Estimated by a model fitted to DFT

According to ML-r2SCAN+rVV10, cubic YB6(111) on a bcc Na(100) substrate has an ideal work of separation of 0.78 J m⁻². According to ML-r2SCAN+rVV10, tetragonal FePt(001) on an orthorhombic Sb2S3(100) substrate (remark: this method failed a lab check: work of separation) has an ideal work of separation of 2.38 J m⁻². At the ML-r2SCAN+rVV10 level, P63/mmc Ti2AlN(0001) on Pm-3m NdZn(111) shows an ideal work of separation of 3.27 J m⁻². According to ML-r2SCAN+rVV10, hexagonal Tm(0001) on a cubic SrF2(111) substrate (remark: this method failed a lab check: work of separation) has an ideal work of separation of 0.87 J m⁻². According to ML-r2SCAN+rVV10, NiAl(110) on MoN(10−11) (remark: this method has passed no lab check, and failed one on pairs that react) has an ideal work of separation of 3.59 J m⁻². At the ML-r2SCAN+rVV10 level, I41md NbAs(001) on P63/mmc MoSe2(0001) (remark: this method failed a lab check: work of separation) shows an ideal work of separation of 1.83 J m⁻². According to ML-r2SCAN+rVV10, P6/mmm YGa2(0001) on Pnma IrSi(011) has an ideal work of separation of 3.4 J m⁻². According to ML-r2SCAN+rVV10, cubic LaSn3(100) on a trigonal SiO2(10-11) substrate (remark: this method failed a lab check: work of separation) has an ideal work of separation of 2.21 J m⁻². At the ML-r2SCAN+rVV10 level, bcc Nb(110) on an A15 Nb3Au(111) substrate shows an ideal work of separation of 4.09 J m⁻². At the ML-r2SCAN+rVV10 level, monoclinic TaSb2(001) on a hexagonal Mg(0001) substrate shows an ideal work of separation of 1.78 J m⁻². At the ML-r2SCAN+rVV10 level, hexagonal Ti2AlC(0001) on a trigonal Ag2F(10-10) substrate shows an ideal work of separation of 4.43 J m⁻². According to ML-r2SCAN+rVV10, L12 ScRh3(100) on a monoclinic Y2MoO6(100) substrate (remark: this method failed a lab check: work of separation) has an ideal work of separation of 2.18 J m⁻². According to ML-r2SCAN+rVV10, cubic Na2S(111) on a TiO2(101) [P4_2/mnm] substrate has an ideal work of separation of 0.42 J m⁻². At the ML-r2SCAN+rVV10 level, Fm-3m NbN(100) on P63/mmc Zr2N2S(0001) (remark: this method failed a lab check: work of separation) shows an ideal work of separation of 2.07 J m⁻². At the ML-r2SCAN+rVV10 level, hexagonal CuS(0001) on a pyrochlore Bi2Ru2O7(111) substrate shows an ideal work of separation of 1.73 J m⁻². According to ML-r2SCAN+rVV10, Pnma PdGe(101) on Fm-3m CsF(110) (remark: this method failed a lab check: work of separation) has an ideal work of separation of 0.39 J m⁻². According to ML-r2SCAN+rVV10, Nb(110) on CaO(110) (rock salt structure) (remark: this method failed a lab check: a work of adhesion's change between two substrates) has an ideal work of separation of 1.79 J m⁻². According to ML-r2SCAN+rVV10, Cmcm InI(001) on P-3m1 HfS2(0001) has an ideal work of separation of 0.27 J m⁻². According to ML-r2SCAN+rVV10, hexagonal Pt2B(0001) on a rhombohedral Sb(0001) substrate has an ideal work of separation of 1.67 J m⁻². At the ML-r2SCAN+rVV10 level, hexagonal NiSb(10-11) on an orthorhombic Li2PdO2(011) substrate (remark: this method failed a lab check: work of separation) shows an ideal work of separation of 1.03 J m⁻². At the ML-r2SCAN+rVV10 level, I4/mmm TiH2(112) on I41/amd Mg2NF(001) (remark: this method failed a lab check: work of separation) shows an ideal work of separation of 1.77 J m⁻². According to ML-r2SCAN+rVV10, tetragonal FePt(001) on a monoclinic Ba2Bi2O5(100) substrate (remark: this method failed a lab check: work of separation) has an ideal work of separation of 1.66 J m⁻². According to ML-r2SCAN+rVV10, orthorhombic BaAg2(011) on a cubic ScAl3(111) substrate has an ideal work of separation of 1.47 J m⁻². According to ML-r2SCAN+rVV10, Im-3m Ta(110) on Fm-3m KH(110) (remark: this method failed a lab check: work of separation) has an ideal work of separation of 1.12 J m⁻².